Estimates, from a fitted model

For each compound: ML-estimated static permittivity; ML-estimated band gap [eV]; ML-estimated formation enthalpy [eV/atom]; ML-estimated high-frequency permittivity; ML-estimated mean atomic volume [Å³]
WAs2O7 = 16, 3.45, -1.65, 4.05, 13.90
HO8Si2Sm3 = 13, 5.93, -3.38, 3.53, 12.24
orthorhombic CoPb0.99Mg0.01MoO6 (No. 18) = 17, 1.74, -1.51, 5.6, 12.35
O12P3RbSi2 = 5.7, 7.94, -2.74, 2.50, 12.41
AlCaCoO4 = 10, 2.58, -2.68, 3.86, 10.85
BaCl10N2Pr4Pt = 12, 2.73, -2.27, 4.19, 24.1
HoSbO4 = 14, 4.30, -2.70, 3.79, 12.58
FeGa0.6Al0.4O3 = 15, 2.22, -2.21, 4.42, 10.22